Crystal & Space group & System & Method & Remark & Result \\
\hline
In0.125Al0.5Ga0.375As/Al0.4375Ga0.5625As0.625P0.375 heterostructure, coherently strained to (001)-oriented GaAs & - & - & ML-HSE06 + spin-orbit coupling & this method failed a lab check & conduction-band offset (second layer minus the first layer) -0.10 eV \\
β-Al1.25Ga0.75O3/β-Al0.75In0.25GaO3 on β-Al0.75In0.5Ga0.75O3(−201) & - & - & an ML model of a dielectric-dependent hybrid + spin-orbit coupling & this method failed a lab check & conduction-band offset (second layer minus the first layer) -0.43 eV \\
Eu3Ni7B2 (10-11) surface & R-3m, No. 166 & - & ML-DFT (r2SCAN) & - & r²SCAN adsorption energy of CO -2.46 eV \\
La(ClO3)3 & Cc, No. 9 & - & ML-DFT (r2SCAN) & - & optical permittivity ε_opt 2.70 \\
TlLaO2 & R-3m, No. 166 & - & ML-DFT (r2SCAN) & - & bulk modulus B0 74 GPa \\
Mn2HfWO8 & Cmmm, No. 65 & - & ML-r2SCAN+U & - & effective mass of electrons 1.58 m_e \\
Y9Fe3Pd3Rh25 & P-3m1, No. 164 & - & ML-r2SCAN, quasi-harmonic to first order & - & average linear CTE at 300 K (r2SCAN) 9.4 10⁻⁶/K \\
Cm ScAl3N4(010) [wurtzite (11-20)] on P63mc PbI2(0001) [4H polytype] & - & - & ML-r2SCAN+rVV10 with HSE06 band edges & - & valence-band offset (film minus the substrate) 0.51 eV \\
β-calcium & - & dilute Mn impurity & ML-DFT (r2SCAN) & - & heat of solution with respect to the pure elemental solute 0.73 eV \\
monolayer PtS2 on NiSi2(111) & - & - & ML-r2SCAN+rVV10 with HSE06 band edges & this method failed a lab check & Schottky barrier height for electrons 0.93 eV \\
Tl2CaBr4 & C2221 & at 300 K & ML-r2SCAN+rVV10 & - & lattice thermal conductivity without isotope scattering 0.35 W m-1 K-1 \\
Gd3CuSiS7 & P63, No. 173 & - & ML-DFT (r2SCAN) & - & formation energy -1.79 eV/atom \\
FeSbIrPd8 & Aem2, No. 39 & Ir_i diffusion, path: the easiest & ML-r2SCAN on a learned potential's paths & - & migration energy ΔEm 0.93 eV \\
amorphous Si40Hf35Zr25 oxynitride with 26% N & - & - & ML-DFT (r2SCAN) & a learned potential made the glass & εs 14.8 \\
HeB12 & R-3m, No. 166 & point defect Ga_B & ML-hybrid DFT (HSE06) & further charges may be stable & ε(0/-1) − Ev 1.79 eV \\
Nb2Pd3O8 & Pbam, No. 55 & point defect Pd_Nb & ML-r2SCAN with HSE06 band edges & further charges may be stable & ε(+1/0) − Ev 0.51 eV \\